Calculated results with some random noise added

| Compound | Symmetry | Case | Theory | Remark | Result |
|---|---|---|---|---|---|
| HfO2 | Pca21 | N_O-Sr_Hf pair | approximate HSE06 | - | transition level above valence band (-1/-2) 2.38 eV |
| β-Ga2O3 | - | C atom occupying an O site next to a vacant O site | approximate HSE06 | - | association energy for C_O(0) + v_O(+2) → C_O–v_O(+2) 0.31 eV |
| hexagonal La2O3 | - | one Ge atom in place of a host La atom directly beside a single Ge atom replacing La | approximate HSE06 | the host may rearrange around Ge_La–Ge_La(+3) | complex binding energy for total charge +3 0.64 eV |
| rutile SnO2 | P42/mnm | one H atom in an interstitial position and a single Sn vacancy on neighbouring sites | approximate HSE06 | the host may rearrange around v_Sn–H_i(0); v_Sn–H_i can rearrange into a lower defect; the host may rearrange around v_Sn(-1); v_Sn can rearrange into a lower defect | charge-conserving binding energy for v_Sn(-1) + H_i(+1) → v_Sn–H_i(0) 2.66 eV |
| SiC | P63mc | Au_i, q = -1, 4H | approximate r2SCAN | - | energy barrier for diffusion (excluding formation) (within the (0 0 1) plane) 1.8 eV |
| monoclinic ZrO2 | P21/c | single Zr vacancy paired with Nb at a site normally held by Zr at nearest-neighbour distance | approximate HSE06 | v_Zr can rearrange into a lower defect | pair binding energy (Nb_Zr(+1) + v_Zr(-4) → Nb_Zr–v_Zr(-3)) 1.27 eV |
| wurtzite GaN | - | F at a site normally held by N and one As atom in place of a host N atom side by side | approximate HSE06 | - | binding energy for E_F pinned at mid-gap 0.25 eV |
| α-Al2O3 | R-3c | nearest-neighbour pair of the Hf_Al substitutional defect and the V_Al defect | approximate HSE06 | v_Al can rearrange into a lower defect | association energy for Hf_Al(0) + v_Al(-3) → Hf_Al–v_Al(-3) 0.87 eV |
| BAs | - | interstitially diffusing Pt carrying total charge 0, zinc-blende | approximate r2SCAN | - | migration energy (in all three dimensions) 0.94 eV |
| wurtzite AlN | - | first-neighbour pair formed by a single C atom replacing N and a single Li atom replacing Al | approximate HSE06 | C_N–Li_Al(+2) has rearranged away from the named sites; C_N–Li_Al can rearrange into a lower defect | (+2/-1) level measured from the valence band maximum 2.13 eV |
| 2H-WS2 | P63/mmc | complex of C replacing a S atom and a Ta atom occupying a W site | approximate HSE06 | - | binding energy for all-neutral constituents 0.24 eV |
| In0.5Ga0.5As, with In and Ga in alternate (001) planes (the real alloy is mostly random) | - | Be occupying one Ga site in the first coordination shell of the C-on-As substitution | approximate HSE06 | - | binding energy of the neutral pair -0.22 eV |
| InP | F-43m | Cr on interstitial sites carrying total charge +1, zinc-blende, unpaired electrons: 5 | approximate HSE06 | - | migration barrier (in all three dimensions) 0.97 eV |
| bixbyite In2O3 | - | Ge in interstitial configuration [+2] | approximate HSE06 | - | kinetic barrier to long-range diffusion (in all three dimensions) 0.74 eV |
| silicon | - | first-neighbour pair formed by Te substituting for Si and a single Te atom replacing Si | approximate HSE06 | - | transition level for +2/+1 relative to the VBM 1.07 eV |
| SiO2 | P3221 | +1 state of Li_int, α-quartz | approximate r2SCAN | - | hopping barrier for long-range diffusion (along [0 0 1]) 0.46 eV |
| HfZrO4 | Pc | 1NN complex of the C_O substitutional defect with Al occupying one Zr site, an ordered alloy | approximate HSE06 | the host may rearrange around C_O(+4) | binding energy (positive if they attract) (Al_Zr(-1) + C_O(+4) → Al_Zr–C_O(+3)) 2.45 eV |
| C | - | Si substituting C and migrating via a C vacancy in charge state -2, diamond-cubic | approximate HSE06 | - | hopping barrier for long-range diffusion (in all three dimensions) 8.09 eV |
| wurtzite ZnO | P63mc | first-neighbour pair formed by Mg substituting for Zn and S occupying one O site | approximate HSE06 | - | pair binding energy at total charge 0 -0.43 eV |
| α-quartz GeO2 | P3121 | P on Ge's site next to a vacancy of Ge | approximate HSE06 | P_Ge–v_Ge(-3) may not be converged; P_Ge–v_Ge can rearrange into a lower defect | ε(-1/-3) above the valence band maximum 3.95 eV |
| InGaZnO4 | P2/m | vacancy on the indium site beside aluminum at a zinc site, an ordered alloy | approximate HSE06 | Al_Zn–v_In can rearrange into a lower defect | -1/-2 charge-state transition energy above the VBM 1.73 eV |
| 2H-WSe2 | - | empty W lattice site paired with substitutional Mo on the W site at nearest-neighbour distance | approximate HSE06 | - | binding energy (positive if they attract) (Mo_W(0) + v_W(-3) → Mo_W–v_W(-3)) -0.19 eV |
| bixbyite Y2O3 | - | 1NN complex of a single H interstitial with the Hf_Y substitutional defect | approximate HSE06 | at or just beyond a band edge in HSE06 | transition level above valence band (-1/-2) 6.02 eV |
| HfSiO4 | I41/amd | P occupying one Si site next to P substituting for Si | approximate HSE06 | - | binding energy (positive if they attract) (Fermi level at the valence band's top) -0.26 eV |
| zinc-blende GaSb | F-43m | Zn_Ga-V_Ga pair | approximate HSE06 | - | transition level for -3/-4 relative to the VBM 0.74 eV |
| 2H-MoS2 | - | P_S-Ta_Mo pair | approximate HSE06 | - | E(-1/-2) − E_VBM 0.21 eV |
| bulk hexagonal BN | - | N substituting for B beside C replacing a B atom | approximate HSE06 | - | energy gain upon C_B(0) + N_B(0) → C_B–N_B(0) 0.28 eV |
| β-Si3N4 | - | -1 state of As_int | approximate r2SCAN | - | migration barrier (along [0 0 1]) 0.25 eV |
| anatase TiO2 | - | substitutional Mg on the Ti site next to a single Nb atom replacing Ti | approximate HSE06 | - | charge-neutral pair binding energy 2.94 eV |
| zinc-blende ZnTe | - | 1NN complex of a vacant Zn site with the N_Te substitutional defect | approximate HSE06 | N_Te–v_Zn can rearrange into a lower defect | association energy for N_Te(-1) + v_Zn(0) + h⁺ → N_Te–v_Zn(0) 0.51 eV |